# Estimates from a network trained on simulations for known or invented materials

crystal, functional, remark, result
SrZrₓHf₁₋ₓO₃ (x = 0.25)/PbSnO₃ heterojunction on a (001) SrHf₀.₂₅Ti₀.₇₅O₃ substrate, an ML model of a dielectric-dependent hybrid with spin–orbit coupling, this method failed a lab check, conduction band lineup (PbSnO₃ measured from SrZr₀.₂₅Hf₀.₇₅O₃) -2.11 eV
KTaₓNb₁₋ₓO₃ (x = 0.75)/BiLuO₃ heterojunction on a (001) Ba₀.₅Sr₀.₅TiO₃ substrate, an ML model of a dielectric-dependent hybrid with spin–orbit coupling, this method failed a lab check, conduction band lineup (BiLuO₃ measured from KTa₀.₇₅Nb₀.₂₅O₃) 1.28 eV
NaSbO₃/Ca₀.₅Pb₀.₅Hf₀.₇₅Ti₀.₂₅O₃ heterojunction on a (001) SrTiO₃ substrate, an ML model of a dielectric-dependent hybrid with spin–orbit coupling, this method failed a lab check, conduction band lineup (Ca₀.₅Pb₀.₅Hf₀.₇₅Ti₀.₂₅O₃ measured from NaSbO₃) 2.01 eV
BaHf0.75Ti0.25O3/BaZr0.5Ti0.5O3 on LaSc0.25In0.75O3(001), an ML model of a dielectric-dependent hybrid with spin–orbit coupling, this method failed a lab check, conduction band lineup (BaZr₀.₅Ti₀.₅O₃ measured from BaHf₀.₇₅Ti₀.₂₅O₃) -0.26 eV
CaSnO₃/Ba₀.₅Pb₀.₅Hf₀.₂₅Ti₀.₇₅O₃ heterojunction on a (001) CaHfO₃ substrate, an ML model of a dielectric-dependent hybrid with spin–orbit coupling, this method failed a lab check, conduction band lineup (Ba₀.₅Pb₀.₅Hf₀.₂₅Ti₀.₇₅O₃ measured from CaSnO₃) -0.61 eV
KNbO3/BiScO3 on SrHf0.5Ti0.5O3(001), an ML model of a dielectric-dependent hybrid with spin–orbit coupling, this method failed a lab check, conduction band lineup (BiScO₃ measured from KNbO₃) 1.25 eV
AgNbO3/KTaO3 on AgNbO3(001), an ML model of a dielectric-dependent hybrid with spin–orbit coupling, this method failed a lab check, conduction band lineup (KTaO₃ measured from AgNbO₃) 0.60 eV
NaSbO₃/CaSnO₃ heterojunction on a (001) YIn₀.₇₅Lu₀.₂₅O₃ substrate, an ML model of a dielectric-dependent hybrid with spin–orbit coupling, this method failed a lab check, conduction band lineup (CaSnO₃ measured from NaSbO₃) 1.68 eV
KTaO3/AgTaO3 on SrHf0.5Sn0.5O3(001), an ML model of a dielectric-dependent hybrid with spin–orbit coupling, this method failed a lab check, conduction band lineup (AgTaO₃ measured from KTaO₃) 0.15 eV
KTaO₃/YScₓIn₁₋ₓO₃ (x = 0.5) heterojunction on a (001) Sr₀.₅Pb₀.₅Zr₀.₇₅Ge₀.₂₅O₃ substrate, an ML model of a dielectric-dependent hybrid with spin–orbit coupling, this method failed a lab check, conduction band lineup (YSc₀.₅In₀.₅O₃ measured from KTaO₃) 2.53 eV
Y₀.₅Bi₀.₅Al₀.₅Lu₀.₅O₃/KₓNa₁₋ₓTaO₃ (x = 0.5) heterojunction on a (001) PrScO₃ substrate, an ML model of a dielectric-dependent hybrid with spin–orbit coupling, this method failed a lab check, conduction band lineup (K₀.₅Na₀.₅TaO₃ measured from Y₀.₅Bi₀.₅Al₀.₅Lu₀.₅O₃) -1.15 eV
β-AlGaO₃/β-AlInₓGa₁₋ₓO₃ (x = 0.25) heterojunction on a (010) β-Al₀.₇₅Ga₁.₂₅O₃ substrate, an ML model of a dielectric-dependent hybrid with spin–orbit coupling, this method failed a lab check, conduction band lineup (β-AlIn₀.₂₅Ga₀.₇₅O₃ measured from β-AlGaO₃) -0.54 eV
BaₓPb₁₋ₓTiO₃ (x = 0.5)/BiInO₃ heterojunction on a (001) BaSnO₃ substrate, an ML model of a dielectric-dependent hybrid with spin–orbit coupling, this method failed a lab check, conduction band lineup (BiInO₃ measured from Ba₀.₅Pb₀.₅TiO₃) 0.88 eV
β-Al₁.₂₅In₀.₅Ga₀.₂₅O₃/β-(InₓGa₁₋ₓ)₂O₃ (x = 0.125) heterojunction on a (010) β-Al₀.₅Ga₁.₅O₃ substrate, an ML model of a dielectric-dependent hybrid with spin–orbit coupling, this method failed a lab check, conduction band lineup (β-In₀.₂₅Ga₁.₇₅O₃ measured from β-Al₁.₂₅In₀.₅Ga₀.₂₅O₃) -0.62 eV
CaSnO3/PbZrO3 on KSbO3(001), an ML model of a dielectric-dependent hybrid with spin–orbit coupling, this method failed a lab check, conduction band lineup (PbZrO₃ measured from CaSnO₃) -0.18 eV
interface of CaZrO3 with BiAlxSc1−xO3 (x = 0.25) grown on SrTiO3(001), an ML model of a dielectric-dependent hybrid with spin–orbit coupling, this method failed a lab check, conduction band lineup (BiAl₀.₂₅Sc₀.₇₅O₃ measured from CaZrO₃) -1.45 eV
LaAlₓY₁₋ₓO₃ (x = 0.25)/Ba₀.₅Sr₀.₅Zr₀.₇₅Sn₀.₂₅O₃ heterojunction on a (001) KTaO₃ substrate, an ML model of a dielectric-dependent hybrid with spin–orbit coupling, this method failed a lab check, conduction band lineup (Ba₀.₅Sr₀.₅Zr₀.₇₅Sn₀.₂₅O₃ measured from LaAl₀.₂₅Y₀.₇₅O₃) -1.21 eV
KₓAg₁₋ₓTaO₃ (x = 0.5)/YScO₃ heterojunction on a (001) LaScO₃ substrate, an ML model of a dielectric-dependent hybrid with spin–orbit coupling, this method failed a lab check, conduction band lineup (YScO₃ measured from K₀.₅Ag₀.₅TaO₃) 2.63 eV
LaₓY₁₋ₓGaO₃ (x = 0.5)/Sr₀.₅Pb₀.₅Hf₀.₅Ti₀.₅O₃ heterojunction on a (001) PrScO₃ substrate, an ML model of a dielectric-dependent hybrid with spin–orbit coupling, this method failed a lab check, conduction band lineup (Sr₀.₅Pb₀.₅Hf₀.₅Ti₀.₅O₃ measured from La₀.₅Y₀.₅GaO₃) -1.18 eV
β-In0.25Ga1.75O3/β-Al0.75Ga1.25O3 on β-AlGaO3(010), an ML model of a dielectric-dependent hybrid with spin–orbit coupling, this method failed a lab check, conduction band lineup (β-Al₀.₇₅Ga₁.₂₅O₃ measured from β-In₀.₂₅Ga₁.₇₅O₃) 1.13 eV
β-Al₁.₂₅In₀.₅Ga₀.₂₅O₃/β-AlₓIn₁₋ₓGaO₃ (x = 0.75) heterojunction on a (010) β-AlGaO₃ substrate, an ML model of a dielectric-dependent hybrid with spin–orbit coupling, this method failed a lab check, conduction band lineup (β-Al₀.₇₅In₀.₂₅GaO₃ measured from β-Al₁.₂₅In₀.₅Ga₀.₂₅O₃) 0.18 eV
CaSnO₃/LaScO₃ heterojunction on a (001) SrTiO₃ substrate, an ML model of a dielectric-dependent hybrid with spin–orbit coupling, this method failed a lab check, conduction band lineup (LaScO₃ measured from CaSnO₃) 1.99 eV
LaAl0.5Lu0.5O3/BaHf0.5Sn0.5O3 on Ba0.5Pb0.5Hf0.5Ti0.5O3(001), an ML model of a dielectric-dependent hybrid with spin–orbit coupling, this method failed a lab check, conduction band lineup (BaHf₀.₅Sn₀.₅O₃ measured from LaAl₀.₅Lu₀.₅O₃) -0.42 eV
Sr₀.₅Pb₀.₅Hf₀.₇₅Ge₀.₂₅O₃/SrZrₓSn₁₋ₓO₃ (x = 0.25) heterojunction on a (001) PbHfO₃ substrate, an ML model of a dielectric-dependent hybrid with spin–orbit coupling, this method failed a lab check, conduction band lineup (SrZr₀.₂₅Sn₀.₇₅O₃ measured from Sr₀.₅Pb₀.₅Hf₀.₇₅Ge₀.₂₅O₃) -0.39 eV
K₀.₅Ag₀.₅Ta₀.₇₅Nb₀.₂₅O₃/YInO₃ heterojunction on a (001) LaSc₀.₇₅In₀.₂₅O₃ substrate, an ML model of a dielectric-dependent hybrid with spin–orbit coupling, this method failed a lab check, conduction band lineup (YInO₃ measured from K₀.₅Ag₀.₅Ta₀.₇₅Nb₀.₂₅O₃) 1.34 eV
KTaO3/PbHf0.5Ge0.5O3 on LaScO3(001), an ML model of a dielectric-dependent hybrid with spin–orbit coupling, this method failed a lab check, conduction band lineup (PbHf₀.₅Ge₀.₅O₃ measured from KTaO₃) 0.36 eV
BaHf0.75Sn0.25O3/Ca0.5Pb0.5HfO3 on La0.5Y0.5ScO3(001), an ML model of a dielectric-dependent hybrid with spin–orbit coupling, this method failed a lab check, conduction band lineup (Ca₀.₅Pb₀.₅HfO₃ measured from BaHf₀.₇₅Sn₀.₂₅O₃) -0.31 eV
β-AlₓIn₁₋ₓGaO₃ (x = 0.75)/β-(AlₓGa₁₋ₓ)₂O₃ (x = 0.375) heterojunction on a (001) β-Al₀.₅Ga₁.₅O₃ substrate, an ML model of a dielectric-dependent hybrid with spin–orbit coupling, this method failed a lab check, conduction band lineup (β-Al₀.₇₅Ga₁.₂₅O₃ measured from β-Al₀.₇₅In₀.₂₅GaO₃) 0.24 eV
KₓAg₁₋ₓNbO₃ (x = 0.5)/KTaₓNb₁₋ₓO₃ (x = 0.25) heterojunction on a (001) SrTiO₃ substrate, an ML model of a dielectric-dependent hybrid with spin–orbit coupling, this method failed a lab check, conduction band lineup (KTa₀.₂₅Nb₀.₇₅O₃ measured from K₀.₅Ag₀.₅NbO₃) -0.03 eV
BiScO₃/Sr₀.₅Pb₀.₅Hf₀.₅Ti₀.₅O₃ heterojunction on a (001) SrSnO₃ substrate, an ML model of a dielectric-dependent hybrid with spin–orbit coupling, this method failed a lab check, conduction band lineup (Sr₀.₅Pb₀.₅Hf₀.₅Ti₀.₅O₃ measured from BiScO₃) 0.03 eV
PbTiO₃/BaₓCa₁₋ₓHfO₃ (x = 0.5) heterojunction on a (001) SrZr₀.₂₅Sn₀.₇₅O₃ substrate, an ML model of a dielectric-dependent hybrid with spin–orbit coupling, this method failed a lab check, conduction band lineup (Ba₀.₅Ca₀.₅HfO₃ measured from PbTiO₃) 2.25 eV
NaSbO₃/CaHfO₃ heterojunction on a (001) AgTa₀.₂₅Nb₀.₇₅O₃ substrate, an ML model of a dielectric-dependent hybrid with spin–orbit coupling, this method failed a lab check, conduction band lineup (CaHfO₃ measured from NaSbO₃) 3.90 eV